These calculated values have been blurred a little, so none is exact.

Modelling iridium(111) (Fm3̄m) grown on aluminum carbide (0001) (R3̄m) (remark: this method failed a lab check: work of separation) with approximate r²SCAN+rVV10, one finds that the work of separation is 2.76 J/m².
We consider Ta migration by the vacancy mechanism in TiO2 (I41/amd, anatase, on Ti's site, paired with a vacancy of Ti, charge -3) (remark: The r2SCAN search in 96 sites also met a path whose top is at only about 2.3 eV), for which the approximate r2SCAN upper bound on the migration barrier (in all three dimensions) is about 3.31 eV.
Property: electron barrier; system: rhodium(111) on a zirconia(111) (baddeleyite type) substrate; approximate r²SCAN+rVV10 with HSE06 band edges value: 1.8 eV.
The value we adopt for the approximate HSE06 binding energy (positive if they attract) (between neutral defects) of the Cd-P pair (Cd(In)–P(In)) in cubic InP (F4̄3m) is 1.6 eV.
What does approximate r2SCAN give for the free energy of segregation to grain boundaries of Hf solute in Al at 650 K? about -0.6 eV.
For migration of the Cl(O)–Vac(O) pair in bixbyite In₂O₃ (q=+3), approximate r2SCAN gives the migration barrier (in all three dimensions) as about 2.73 eV.
Approximate r2SCAN segregation energy (from the interior of In0.25Ga0.75As) for iron substituted for gallium or indium at the interface between In₀.₂₅Ga₀.₇₅As and the GaAs(001) substrate (1.56×10¹⁴ per cm²): -0.1 eV.
For reference, the approximate PBE0 binding energy (positive if they attract) (N_O(0) + v_La(-3) → N_O–v_La(-3)) for the N-vacancy pair (N(O)–Vac(La)) in hexagonal La₂O₃ is 0.46 eV.
Turning to the As-Ge pair (As(N)–Ge(Ga)) in alpha-GaN, the approximate HSE06 binding energy (positive if they attract) (between neutral defects) amounts to about 0.46 eV.
For the selenium dopant occupying germanium site 3 in atomic plane 1, surrounded by 1 Ti, 2 Ge and 1 Si atoms, in sample 2 of the interface between Si₀.₅Ge₀.₅ and amorphous Ti₀.₃₃(Si,Ge)0.67, the approximate r²SCAN (Ansatz, unrelaxed, k points: 4) segregation energy from the bulk is -2.1 eV.
[approximate HSE06] The metastable transition level below conduction band (-2/-3) for N on O's site next to Ta on Hf's site in HfO2 (Pca21) (remark: some electrons of N_O–Ta_Hf(-3) may be the host's own) is 0.8 eV.
